These calculated values have been blurred a little, so none is exact

| Formula | Space group | System | Method | Remark | Migration barrier in the (1 0 0) plane [eV] |
|---|---|---|---|---|---|
| HfO2 | P21/c | H migration by the interstitial mechanism, monoclinic, charge -1 | approximate hybrid DFT (HSE06) | The r2SCAN search in the smaller supercell gave a path whose top lies 0.5 eV above this path's highest saddle in that same cell | 1.76 |